Surrogate-model predictions

## wurtzite beryllia, (Na_Be + Se_O) complex
ML-HSE06 results
binding energy (positive if they attract) (Na_Be(-1) + Se_O(0) → Na_Be–Se_O(-1)): 0.26 eV

## zincblende gallium(III) arsenide, (F_As + C_i) complex
estimated HSE06 results
binding energy (positive if they attract) (F_As(+1) + C_i(0) → F_As–C_i(+1)): 1.94 eV